Output of a DFT surrogate for possibly hypothetical materials (not calculations).

compound & method & result \\
\hline
interface of AlGaSb (Al fraction 0.875) with In$_{0.75}$Al$_{0.25}$As$_{0.875}$Sb$_{0.125}$, strained to In$_{0.25}$Al$_{0.75}$Sb (001) & ML-HSE06+SOC & predicted band gap E$_{g}$ of Al$_{0.875}$Ga$_{0.125}$Sb 1.31 eV \\
In0.75Al0.25As/Al0.25Ga0.75Sb on InAs0.625P0.375(001) & ML-HSE06+SOC & predicted band gap E$_{g}$ of In$_{0.75}$Al$_{0.25}$As 0.81 eV \\
interface of AlSb with In$_{0.25}$Al$_{0.75}$As$_{0.25}$Sb$_{0.75}$, strained to AlSb (001) & ML-HSE06+SOC & predicted band gap E$_{g}$ of AlSb 1.53 eV \\
interface of In$_{0.625}$Al$_{0.125}$Ga$_{0.25}$Sb with AlSb, strained to InSb (001) & ML-HSE06+SOC & predicted band gap E$_{g}$ of In$_{0.625}$Al$_{0.125}$Ga$_{0.25}$Sb 0.174 eV \\
interface of InAsP (P fraction 0.625) with InAlAs (In fraction 0.125), strained to InP (110) & ML-HSE06+SOC & predicted band gap E$_{g}$ of InAs$_{0.375}$P$_{0.625}$ 0.97 eV \\
In0.375Ga0.625As/In0.375Al0.375Ga0.25P on InP(001) & ML-HSE06+SOC & predicted band gap E$_{g}$ of In$_{0.375}$Ga$_{0.625}$As 0.60 eV \\
interface of SiGe (Ge fraction 0.78125) with ZnSeTe (Te fraction 0.1875), strained to AlAs$_{0.9375}$P$_{0.0625}$ (001) & ML-HSE06+SOC & predicted band gap E$_{g}$ of Si$_{0.21875}$Ge$_{0.78125}$ 0.87 eV \\
Ge/Al0.5Ga0.5As on AlP(001) & ML-HSE06+SOC & predicted band gap E$_{g}$ of Ge 0.66 eV \\
Ge0.875Sn0.125/Si0.5Ge0.5 on Si0.955Ge0.045(110) & ML-HSE06+SOC & predicted band gap E$_{g}$ of Ge$_{0.875}$Sn$_{0.125}$ 0.125 eV \\
Cd0.25Mg0.75Se/In0.625Ga0.375P on Hg0.25Mg0.75Se(001) & ML-HSE06+SOC & predicted band gap E$_{g}$ of Cd$_{0.25}$Mg$_{0.75}$Se 2.84 eV \\
In0.75Ga0.25As/In0.3125Al0.6875P on InP(001) & ML-HSE06+SOC & predicted band gap E$_{g}$ of In$_{0.75}$Ga$_{0.25}$As 0.446 eV \\
AlP/Al0.5Ga0.5As0.4375Sb0.5625 on AlAs0.8125P0.1875(001) & ML-HSE06+SOC & predicted band gap E$_{g}$ of AlP 1.94 eV \\
Al0.875Ga0.125Sb/In0.5Al0.5Sb on GaSb(001) & ML-HSE06+SOC & predicted band gap E$_{g}$ of Al$_{0.875}$Ga$_{0.125}$Sb 1.40 eV \\
InP/Zn0.5Cd0.5S on InP(001) & ML-HSE06+SOC & predicted band gap E$_{g}$ of InP 1.40 eV \\
interface of GaAsSb (Sb fraction 0.625) with InAlP (In fraction 0.25), strained to GaAs (001) & ML-HSE06+SOC & predicted band gap E$_{g}$ of GaAs$_{0.375}$Sb$_{0.625}$ 0.71 eV \\
In0.25Al0.75Sb/In0.5625Al0.4375Sb on ZnTe(001) & ML-HSE06+SOC & predicted band gap E$_{g}$ of In$_{0.25}$Al$_{0.75}$Sb 1.21 eV \\